Machine-learning estimates, not calculations

| compound | theory | remark | result |
|---|---|---|---|
| Ta₂Ni(211)/hexagonal lanthanum(0001) interface | ML-predicted r2SCAN+rVV10 | - | work of separation per unit area 3.08 J/m² |
| orthorhombic perovskite-type sodium tantalate (001) with a niobium(110) overlayer | ML-predicted r2SCAN+rVV10 | this method failed a lab check: a work of adhesion's change between two substrates | interface separation energy 1.9 J/m² |
| P42/n Zr3Si(100) on P63/mmc Lu(10-10) | ML-predicted r2SCAN+rVV10 | - | work of separation per unit area 3.02 J/m² |
| Pmmn Ag3Sn(001) on I4/mcm V5Si3(100) | ML-predicted r2SCAN+rVV10 | - | work of separation per unit area 2.71 J/m² |